Estimates, from a fitted model

# ML-estimated Debye θ [K]; ML-estimated average volume per atom [Å³/atom]; ML-estimated formation enthalpy [eV per atom]
LiRhSi2 is 465, 13.31, -0.57
Pt0.92Hf0.08 is 244, 15.44, -0.32
RbSe3Ta is 148, 28.5, -1.10
La0.23W0.77Si2 is 499, 15.26, -0.34
SbMn2Al is 324, 17.27, -0.23
Cs2FeAs2S5 is 176, 28.8, -0.79
P-62m FeYZr is 263, 21.5, -0.12
P4Pd7Sb6 is 244, 18.84, -0.44